Calculated results with some random noise added

α-quartz SiO2, Mg_Si-Sn_Si pair / approximate HSE06 (remark: the host may rearrange around Mg_Si–Sn_Si(0); the host may rearrange around Mg_Si(0)) / binding energy (positive if they attract) (between neutral defects): 1.42 eV
monoclinic HfO2, tantalum at a hafnium site paired with a N_i interstitial / approximate HSE06 (remark: Ta_Hf–N_i can rearrange into a lower defect) / -3/-4 charge-state transition energy above the VBM: 5.79 eV